Crystal & Space group & Functional & Reflectance (633 nm) [%] \\
\hline
orthorhombic Pd2ZrSn3 & Pmc21 & ML-r2SCAN & 58.4 \\